Machine-learning estimates, not calculations

P21/c MoO2(100) on Pm-3m YbPd(110) was studied in surrogate r2SCAN+rVV10, where its separation work equals 1.91 J/m^2. tetragonal SnO₂(110)/tetragonal LaOF(001) was studied in surrogate r2SCAN+rVV10, where its separation work equals 1.86 J/m^2. cubic YZn(110)/cuprite Cu₂O(110) was studied in surrogate r2SCAN+rVV10 (remark: this method failed a lab check: work of separation), where its separation work equals 2.9 J/m^2. bcc Na(110)/brownmillerite Ba₂In₂O₅(100) was studied in surrogate r2SCAN+rVV10 (remark: this method failed a lab check: work of separation), where its separation work equals 2.18 J/m^2. WC-type ZrTe(10-10)/marcasite-type CuSe₂(101) was studied in surrogate r2SCAN+rVV10, where its separation work equals 0.32 J/m^2. Within surrogate r2SCAN+rVV10, C40 TaGe₂(10-10)/monoclinic NbAs₂(20-1) is found to have a separation work of 2.29 J/m^2. P63/mmc Zr2N2S(0001) on F-43m GaN(110) was studied in surrogate r2SCAN+rVV10, where its separation work equals 1.93 J/m^2. monoclinic Pd₇Se₂(001)/hexagonal ZnO(11-20) was studied in surrogate r2SCAN+rVV10 (remark: this method failed a lab check: work of separation), where its separation work equals 1.33 J/m^2. Within surrogate r2SCAN+rVV10, Zr(0001) in contact with CaWO₄(112) (remark: this method failed a lab check: a work of adhesion's change between two substrates) is found to have an ideal work of separation (W_sep) of 2.06 J/m^2. hexagonal AlN(10-10)/orthorhombic Sb₂S₃(101) was studied in surrogate r2SCAN+rVV10, where its separation work equals 1.04 J/m^2. Fm-3m Au(110) on Fm-3m YH2(110) was studied in surrogate r2SCAN+rVV10, where its separation work equals 2.42 J/m^2. Within surrogate r2SCAN+rVV10, Fd-3m SrPd2(100) on Pm-3m LaMg(110) is found to have a separation work of 2.33 J/m^2. Within surrogate r2SCAN+rVV10, Fm-3m K2S(111) on R-3c Ga2O3(0001) is found to have a separation work of 1.5 J/m^2. Within surrogate r2SCAN+rVV10, Al₃Sc(111) in contact with LaOCl(001) (remark: this method failed a lab check: a work of adhesion's change between two substrates) is found to have an ideal work of separation (W_sep) of 0.37 J/m^2. Within surrogate r2SCAN+rVV10, orthorhombic BaPd(010)/cubic InSb(110) (remark: this method failed a lab check: work of separation) is found to have a separation work of 1.12 J/m^2. orthorhombic LaRh(010)/tetragonal Mo₂B(001) was studied in surrogate r2SCAN+rVV10, where its separation work equals 3.01 J/m^2.